Estimates, from a fitted model

In the case of CsInO2 (cesium indium oxide), the room-temperature ML-estimated formation energy is -1.71 eV/atom.
In the case of SmK0.45Li2.55O3 (samarium potassium lithium oxide), the room-temperature ML-estimated formation energy is -2.73 eV/atom.
In the case of La4Sn3 intermetallic, the room-temperature ML-estimated formation energy is -0.86 eV/atom.
In the case of hexagonal Si3As5 [P63/mcm, hexagonal], the room-temperature ML-estimated formation energy is -0.19 eV/atom.
In the case of Cs2CuI4 (cesium copper iodide), the room-temperature ML-estimated formation energy is -1.23 eV/atom.
In the case of CuAs0.2P0.8O5.5H4, the room-temperature ML-estimated formation energy is -1.40 eV/atom.
In the case of PtH2 [Fm-3m], the room-temperature ML-estimated formation energy is 0.18 eV/atom.
In the case of orthorhombic SrSb (strontium antimonide) [Cmcm, orthorhombic], the room-temperature ML-estimated formation energy is -1.03 eV/atom.
In the case of GaO6Yb3, the room-temperature ML-estimated formation energy is -3.28 eV/atom.
In the case of cubic Cs2NaCeI6 (cesium sodium cerium iodide) [Fm-3m, cubic], the room-temperature ML-estimated formation energy is -1.79 eV/atom.
In the case of NaAl(SiS3)2, the room-temperature ML-estimated formation energy is -1.11 eV/atom.
In the case of CsAgSe, the room-temperature ML-estimated formation energy is -0.82 eV/atom.